Q: What does ML-r²SCAN+rVV10 give for Cs2Nb3S6 (space group R32)?
A: The bare plasma frequency ωpl is 1.92 eV.

Q: What does ML-r²SCAN give for the (1 0 0) surface plane of Cu₃Ru₄O₁₂ (space group Im-3)?
A: The surface energy σ is 1.46 J m-2.

Q: What does ML-r²SCAN give for the (1 0 0) surface plane of CsAg₂VO₄ (space group I-42m)?
A: The surface energy σ is 0.33 J m-2.

Task: estimate the ML-r²SCAN with HSE06 band edges result for Ga on the As site (Ga_As) in RbGa₉As₆P₄ (space group Pbcn) (remark: further charges may be stable).
Answer: E(+/0) - E_VBM 0.15 eV